Machine-learning estimates for known or invented materials:

With ML-r2SCAN+rVV10, we obtain for ScTaO₄(010) on a TiC(100) substrate (remark: this method failed a lab check) a work of separation of 1.34 J/m².

Calculations on the single-layer PbI₂/Ti₃C₂Cl₂ interface with ML-r2SCAN+rVV10 yield a unrelaxed work of separation of 0.19 J/m².

Calculations on Sc4Bi2O9 in P1 with ML-r2SCANh yield an energy of formation of -2.97 eV per atom.

With ML-r²SCAN, we obtain for a dilute Se impurity in cubic Ta in Im3̄m, no. 229 a heat of solution from its element of 0.08 eV.